Surrogate-model predictions

We ran estimated HSE06 on a missing silicon atom beside hafnium in place of one silicon atom in 4H-SiC and found that its pair binding energy for a Fermi level at mid-gap is 0.41 eV.